Estimates, from a fitted model

Table. ML-estimated highest optical phonon frequency [meV].
Mo23C6 | 72.3
CsNaLaTaO5 | 99.4
Lu2AlSi1.75Y0.25 | 48.1
Ho3Ga3Bi2O12 | 94.0
ZnP2O4 | 133
NiGeS | 44.6
Ge0.73Sn0.27 | 34.3
Sc2FeO4 | 83.2
NaO6 | 171
Ga2MnCl8 | 51.1
SmTl3Sb2 | 15.3
CaAs4I2O10 | 114
CaIr0.73Rh0.27O3 (Cmcm) | 86.1
Na2IrC2 (P-3m1, No. 164) | 214
DyGd(PS4)2 | 71.8
Ba2CuBr2O2 | 58.9